Predictions of a model fitted to DFT for known or invented materials

With ML-r²SCAN+rVV10 with HSE06 band edges, we obtain for RbI(100) covered by hexagonal BN(0001), coincidence cell 2 a ΔE_v (BN relative to RbI) of -0.88 eV.
With ML-r2SCAN, we obtain for hexagonal Hf3V4Ti8 (P63/mmc) a bulk elastic modulus of 113 GPa.
With ML-r2SCAN, we obtain for a CaSi/CdZnTe2(001) stack an interfacial energy of -0.94 J/m2.
With ML-PBEsol, we obtain for orthorhombic Fe7Pt (Immm) a resistivity ρ at 300 K of 7.5 micro-ohm cm.
Calculations on Th2Fe2Ni8MoRu (R-3m) with ML-r2SCAN yield an ω_p of 2.24 eV.
With ML-HSE06 with spin–orbit coupling, we obtain for the interface of InGaSb (18.75% In) with AlAs, coherently strained to (001)-oriented GaSb (remark: this method failed a lab check) a ΔE_v (In0.1875Ga0.8125Sb relative to AlAs) of 0.91 eV.
With ML-r2SCAN, we obtain for orthorhombic Na2Au4Ir3 (Cmcm) a predicted band gap E_g of 0.00 eV.
Calculations on a (111) slab of monoclinic CaY2Se2S2 (P2/m) (from the bulk band edges) with ML-r2SCAN yield an ionization potential of 5.54 eV.
With ML-r2SCAN, we obtain for technetium in silver at 600 K a Gibbs energy of GB segregation of -0.04 eV.
Calculations on monoclinic La9Si9Pt7Rh6W (Pm) with ML-r2SCAN yield an E_f of -1.11 eV/atom.
Calculations on the iridium–tantalum anti-site defect pair in hexagonal IrTa3O9 (P63) (charge: 0) with ML-r2SCAN yield an energy required to interchange two atoms on nearby lattice sites of 0.38 eV.
With ML-r²SCAN+rVV10 with HSE06 band edges, we obtain for the Pd(110)/BiOBr monolayer contact (remark: this method failed a lab check) an n-type barrier height of -0.22 eV.